Estimated by a model fitted to DFT

When N on O's site next to a vacancy of O in monoclinic HfO2 (P21/c) is calculated with estimated hybrid DFT (HSE06), the association energy (neutral pair from neutral constituents, energy cost of separating the pair) is 2.88 eV.